Estimates from a network trained on simulations for real and hypothetical materials (not first-principles results)

crystal, symmetry, case, theory, remark, result
ZrO2 (111) (Fm-3m) covered by Ta2GaC (0001) (P6_3/mmc), -, -, ML-r2SCAN+rVV10 with HSE06 band edges, this method failed a lab check, electron barrier 0.99 eV
NbC on GaN(0001), -, -, ML-r2SCAN with HSE06 band edges, this method failed a lab check, electron barrier 1.14 eV
Au2 Ni3 Np2 Pd9, P6_3/mcm, -, ML-r2SCAN, -, estimated band gap 0.00 eV
Dy1 O2 Rb1, R-3m, substitutional Ru impurity at the O site (Ru_{O}), ML-HSE06, further charges may be stable; 4f levels left out, transition level above valence band (0/-1) 3.48 eV